At the ML-r2SCAN+rVV10 level, bilayer VCl2Te3 (remark: this method failed a lab check) shows a work of adhesion (W_ad) of 0.282 J m-2.
At the ML-r2SCAN+rVV10 level, the FeCoSe4 homobilayer (remark: this method failed a lab check) shows a work of adhesion (W_ad) of 0.567 J m-2.
At the ML-r2SCAN+rVV10 level, the Li2WS4 homobilayer (remark: this method failed a lab check) shows a work of adhesion (W_ad) of 0.179 J m-2.
At the ML-r2SCAN+rVV10 level, bilayer Nb2CSe2 (remark: this method failed a lab check) shows a work of adhesion (W_ad) of 0.386 J m-2.
According to ML-r2SCAN+rVV10, bilayer Nb2MnS6 (remark: this method failed a lab check) has a work of adhesion (W_ad) of 0.343 J m-2.
According to ML-r2SCAN+rVV10, the LaOI homobilayer (remark: this method failed a lab check) has a work of adhesion (W_ad) of 0.257 J m-2.
At the ML-r2SCAN+rVV10 level, the NbNTe homobilayer (remark: this method failed a lab check) shows a work of adhesion (W_ad) of 0.341 J m-2.
According to ML-r2SCAN+rVV10, the SrVSe3 homobilayer (remark: this method failed a lab check) has a work of adhesion (W_ad) of 0.384 J m-2.
According to ML-r2SCAN+rVV10, the AsAlI homobilayer (remark: this method failed a lab check) has a work of adhesion (W_ad) of 0.219 J m-2.
At the ML-r2SCAN+rVV10 level, the LuOI homobilayer (remark: this method failed a lab check) shows a work of adhesion (W_ad) of 0.265 J m-2.
At the ML-r2SCAN+rVV10 level, the CdBr2 homobilayer (remark: this method failed a lab check) shows a work of adhesion (W_ad) of 0.185 J m-2.
At the ML-r2SCAN+rVV10 level, the NbMoS4 homobilayer (remark: this method failed a lab check) shows a work of adhesion (W_ad) of 0.379 J m-2.
According to ML-r2SCAN+rVV10, bilayer LaSe3 (remark: this method failed a lab check) has a work of adhesion (W_ad) of 0.343 J m-2.
According to ML-r2SCAN+rVV10, the TeGa4H2O4(H2O)2 homobilayer (remark: this method failed a lab check) has a work of adhesion (W_ad) of 0.466 J m-2.
According to ML-r2SCAN+rVV10, the GaSiTe homobilayer (remark: this method failed a lab check) has a work of adhesion (W_ad) of 0.255 J m-2.
At the ML-r2SCAN+rVV10 level, bilayer AgN2S2As6F6 (remark: this method failed a lab check) shows a work of adhesion (W_ad) of 0.265 J m-2.
At the ML-r2SCAN+rVV10 level, the TiVS4 homobilayer (remark: this method failed a lab check) shows a work of adhesion (W_ad) of 0.345 J m-2.
At the ML-r2SCAN+rVV10 level, the AcI3 homobilayer (remark: this method failed a lab check) shows a work of adhesion (W_ad) of 0.207 J m-2.
At the ML-r2SCAN+rVV10 level, the GaSeTe homobilayer (remark: this method failed a lab check) shows a work of adhesion (W_ad) of 0.277 J m-2.
At the ML-r2SCAN+rVV10 level, the KS homobilayer (remark: this method failed a lab check) shows a work of adhesion (W_ad) of 0.265 J m-2.
According to ML-r2SCAN+rVV10, bilayer HfSe3 (remark: this method failed a lab check) has a work of adhesion (W_ad) of 0.339 J m-2.
At the ML-r2SCAN+rVV10 level, bilayer TiSe5 (remark: this method failed a lab check) shows a work of adhesion (W_ad) of 0.288 J m-2.
At the ML-r2SCAN+rVV10 level, the InTe homobilayer (remark: this method failed a lab check) shows a work of adhesion (W_ad) of 0.229 J m-2.
At the ML-r2SCAN+rVV10 level, bilayer YAgP2Se6 (remark: this method failed a lab check) shows a work of adhesion (W_ad) of 0.249 J m-2.
At the ML-r2SCAN+rVV10 level, bilayer InSeBr (remark: this method failed a lab check) shows a work of adhesion (W_ad) of 0.204 J m-2.
At the ML-r2SCAN+rVV10 level, the MgGa2S4 homobilayer (remark: this method failed a lab check) shows a work of adhesion (W_ad) of 0.253 J m-2.
According to ML-r2SCAN+rVV10, the InI3 homobilayer (remark: this method failed a lab check) has a work of adhesion (W_ad) of 0.185 J m-2.
At the ML-r2SCAN+rVV10 level, the PdI2O6 homobilayer (remark: this method failed a lab check) shows a work of adhesion (W_ad) of 0.803 J m-2.
According to ML-r2SCAN+rVV10, the As2S3 homobilayer (remark: this method failed a lab check) has a work of adhesion (W_ad) of 0.261 J m-2.
According to ML-r2SCAN+rVV10, the ThSe3 homobilayer (remark: this method failed a lab check) has a work of adhesion (W_ad) of 0.277 J m-2.
At the ML-r2SCAN+rVV10 level, the Na2Pt(OH)6 homobilayer (remark: this method failed a lab check) shows a work of adhesion (W_ad) of 0.620 J m-2.
According to ML-r2SCAN+rVV10, the Al2Te homobilayer (remark: this method failed a lab check) has a work of adhesion (W_ad) of 0.303 J m-2.